Estimated by a model fitted to DFT

diamond cubic Si [Fd-3m], interstitial Fe next to interstitial Ni | surrogate HSE06 | complex binding energy (Fe_i (q = +1) + Ni_i (q = 0) ⇌ (Fe_i-Ni_i) (q = +1), positive if bound) 0.18 eV
4H-SiC [P63mc], interstitial K next to interstitial K | estimated HSE06 | complex binding energy (Fermi energy at mid-gap, positive if bound) -0.28 eV
monoclinic hafnium oxide, beryllium-scandium pair (Be_i–Sc_Hf) | ML-predicted HSE06 | complex binding energy (Sc_Hf (q = 0) + Be_i (q = +2) ⇌ (Sc_Hf-Be_i) (q = +2), positive if bound) 0.38 eV
diamond-cubic germanium [Fd-3m, cubic], aluminum-silver pair (AlGe–AgGe) | ML-HSE06 | complex binding energy (Ag_Ge (q = -1) + Al_Ge (q = -1) ⇌ (Ag_Ge-Al_Ge) (q = -2), positive if bound) 0.2 eV
sapphire (alumina), copper-phosphorus pair (Cu_i–P_Al) | ML-estimated HSE06 | complex binding energy (P_Al (q = +2) + Cu_i (q = +2) ⇌ (P_Al-Cu_i) (q = +4), positive if bound) -1.25 eV
2H-molybdenum disulfide, zirconium-zirconium pair (ZrMo–ZrMo) | ML-HSE06 | complex binding energy (Zr_Mo (q = -2) + Zr_Mo (q = -2) + 2 h⁺ ⇌ (Zr_Mo-Zr_Mo) (q = -2), positive if bound) -0.42 eV
InGaZnO4 (IGZO) [P2/m, monoclinic], phosphorus-oxygen pair (PZn–OIn), ordered arrangement of the alloy atoms | estimated HSE06 | complex binding energy (Fermi energy at the valence band edge, positive if bound) -0.57 eV
MgO (magnesium oxide) [Fm-3m, cubic], fluorine-vacancy pair (F_i–V_Mg) | ML-predicted HSE06 | complex binding energy (V_Mg (q = -2) + F_i (q = 0) ⇌ (V_Mg-F_i) (q = -2), positive if bound) 1.19 eV